Estimates from a network trained on simulations for real and hypothetical materials (not simulated directly).

crystal	symmetry	functional	predicted band gap Eg [eV]
LaPt2Al	P6_3/mmc, No. 194	ML-DFT (r2SCAN)	0.00
HfTi2Sb	P4_2/mmc, No. 131	ML-DFT (r2SCAN)	0.00